Estimates for ideal, clean interfaces

## Pb(100)/cubic La(100) stack
ML-predicted r²SCAN+rVV10 results
work of separation: 1.83 J/m²

## orthorhombic BiVO4(010)/AlF3(01-12) stack
ML-predicted r²SCAN+rVV10 results
work of separation: 1.22 J/m²

## Be(0001)/TaNi2(001) stack
ML-predicted r²SCAN+rVV10 results
work of separation: 4.18 J/m²

## PdCu3(100)/Hf5Te4(100) stack
ML-predicted r²SCAN+rVV10 results
work of separation: 1.66 J/m²

## CuPd(110) on VSi2(11−21) (C40 structure)
ML-predicted r²SCAN+rVV10 results
remark: this method has passed no lab check, and failed one on pairs that react
work of separation: 3.52 J/m²

## P42/mnm TaO2(100) on Pm-3m LaPd3(100)
ML-predicted r²SCAN+rVV10 results
work of separation: 1.36 J/m²

## MnAs(10-10)/cubic PbTiO3(110) stack
ML-predicted r²SCAN+rVV10 results
remark: this method failed a lab check: work of separation
work of separation: 0.8 J/m²

## Pm-3m PrB6(111) on P6222 NbGe2(0001)
ML-predicted r²SCAN+rVV10 results
work of separation: 2.26 J/m²

## ilmenite-type CaSnO3(01-12)/CuBS2(101) stack
ML-predicted r²SCAN+rVV10 results
work of separation: 0.85 J/m²

## DyH2(111)/AgCd2GaS4(110) stack
ML-predicted r²SCAN+rVV10 results
remark: this method failed a lab check: work of separation
work of separation: 1.21 J/m²

## VB(010)/ScGe2(010) stack
ML-predicted r²SCAN+rVV10 results
work of separation: 4.12 J/m²

## BaNb4O6(001)/CuAl2(110) stack
ML-predicted r²SCAN+rVV10 results
work of separation: 1.3 J/m²

## SrRuO3(100)/SrN2O6(110) stack
ML-predicted r²SCAN+rVV10 results
remark: this method failed a lab check: work of separation
work of separation: 1.16 J/m²

## CoB(210)/Cu2CdGeSe4(001) stack
ML-predicted r²SCAN+rVV10 results
remark: this method failed a lab check: work of separation
work of separation: 1.36 J/m²

## lithiophosphate-type Li3PO4(010)–Ru(0001) interface
ML-predicted r²SCAN+rVV10 results
remark: this method failed a lab check: a work of adhesion's change between two substrates
work of separation: 0.84 J/m²

## Im-3m W(100) on Pm-3m MgPd(100)
ML-predicted r²SCAN+rVV10 results
work of separation: 5.15 J/m²